Learned estimates of DFT results for materials that may not exist:

[ML-HSE06] O12 Pb1 Si1 V2 Zn2 (Cm, monoclinic), (001) facet, from the bulk band edges: ionisation energy = 8.62 eV
[ML-r2SCAN+rVV10] Tl2TaBr6 (Fm-3m), (110) surface, from the bulk band edges: ionisation energy = 5.09 eV
[ML-r2SCAN] Ba1 Br1 N3 (P2_1/m, monoclinic), (201) facet, from the bulk band edges: ionisation energy = 6.19 eV
[ML-r2SCAN] Ag3AuS2 (R32), (10-11) surface, from the bulk band edges: ionisation energy = 5.76 eV
[ML-HSE06] calcium thallium fluoride CaTlF5 (P2_1/c, monoclinic), (10-4) facet, from the bulk band edges: ionisation energy = 10.21 eV
[ML-HSE06] Cl1 Nb1 O9 Ti1 V2 (P4/n, tetragonal), (111) facet, from the bulk band edges: ionisation energy = 9.22 eV
[ML-HSE06] magnesium fluoride (I-43m, cubic), (310) facet, from the bulk band edges: ionisation energy = 11.15 eV
[ML-HSE06] TlNbO4 (P2/c), (11-1) surface, from the bulk band edges: ionisation energy = 8.16 eV
[ML-HSE06] Cd3 Mg9 Se4 Te8 (P-31m, trigonal), (10-11) facet, from the bulk band edges: ionisation energy = 5.39 eV
[ML-HSE06] BiAlWO6 (P3), (10-10) surface, from the bulk band edges: ionisation energy = 6.85 eV
[ML-r2SCAN] Cs2S2O8 (P-1), (001) surface, from the bulk band edges: ionisation energy = 6.73 eV
[ML-r2SCAN+rVV10] cesium mercury telluride Cs2HgTe (Fm-3m, cubic), (111) facet, from the bulk band edges: ionisation energy = 3.32 eV
[ML-HSE06] CaGeO3 (P21/c), (100) surface, from the bulk band edges: ionisation energy = 7.91 eV
[ML-HSE06] O1 S2 Tm2 (P2_1/c, monoclinic), (001) facet, from the bulk band edges (remark: 4f levels left out): ionisation energy = 6.88 eV
[ML-r2SCAN] lithium thiocyanate (Pnma, orthorhombic), (111) facet, from the bulk band edges: ionisation energy = 6.08 eV
[ML-r2SCAN] CuSbSe2 (I-42d), (312) surface, from the bulk band edges: ionisation energy = 4.72 eV
[ML-HSE06] Br4 K2 O2 Os1 (I4/mmm, tetragonal), (110) facet, from the bulk band edges: ionisation energy = 6.80 eV
[ML-HSE06] barium hydride (P4_2/mnm, tetragonal), (100) facet, from the bulk band edges: ionisation energy = 5.28 eV
[ML-HSE06] S7 Si2 Sn3 (P2_1/m, monoclinic), (100) facet, from the bulk band edges: ionisation energy = 5.82 eV
[ML-HSE06] Al1 Ba1 O6 Sr1 Ta1 (F-43m, cubic), (110) facet, from the bulk band edges: ionisation energy = 7.39 eV
[ML-HSE06] Be7 Cu14 Ge7 Rb2 Se31 (I-42m, tetragonal), (102) facet, from the bulk band edges: ionisation energy = 5.48 eV
[ML-HSE06] magnesium scandium niobium oxide Mg2ScNbO6 (P2_1/c, monoclinic), (010) facet, from the bulk band edges: ionisation energy = 8.11 eV
[ML-HSE06] In6MoO12 (R-3), (11-20) surface, from the bulk band edges: ionisation energy = 6.74 eV
[ML-r2SCAN] tin(IV) fluoride (I4_1/a, tetragonal), (211) facet, from the bulk band edges: ionisation energy = 11.15 eV
[ML-r2SCAN] Al1 As1 Si1 (Pmn2_1, orthorhombic), (110) facet, from the bulk band edges: ionisation energy = 5.15 eV
[ML-r2SCAN] Sr7CaH8Br7ClO8 (Pc), (010) surface, from the bulk band edges: ionisation energy = 6.47 eV
[ML-HSE06] Ca1 F1 Sc1 Se2 (P4/nmm, tetragonal), (001) facet, from the bulk band edges: ionisation energy = 5.67 eV
[ML-r2SCAN] As2 O5 Pt1 Sr1 (Pnma, orthorhombic), (101) facet, from the bulk band edges: ionisation energy = 5.25 eV
[ML-r2SCAN] zirconyl fluoride (Pnna, orthorhombic), (001) facet, from the bulk band edges: ionisation energy = 9.09 eV
[ML-r2SCAN+U] silver nickel fluoride AgNiF3 (R-3, rhombohedral), (10-10) facet, from the bulk band edges: ionisation energy = 6.55 eV
[ML-HSE06] Ba2Zn2B6O13 (P-1), (001) surface, from the bulk band edges: ionisation energy = 7.18 eV
[ML-r2SCAN+U] Ge1 O6 Se2 (P2_1/c, monoclinic), (100) facet, from the bulk band edges: ionisation energy = 8.97 eV